Neural-network predictions for real and hypothetical materials.

Ca<sub>9</sub>Zr<sub>8</sub>Ti<sub>2</sub>Mn<sub>3</sub>Rh<sub>6</sub> in Cm, #8; ML-r²SCAN; real permittivity ε′ at 633 nm -0.1
Fm-3m Al(111) on I-42m Cu2CdSnTe4(101); ML-r2SCAN+rVV10 with HSE06 band edges (remark: this method failed a lab check); Φ<sub>Bp</sub> 0.34 eV
Ti3O2In3 in P-62m; ML-r²SCAN; elastic stiffness C13 73 GPa
Sc4CuPd2Au in R-3m; ML-r²SCAN; lowest plasmon excitation energy 11.9 eV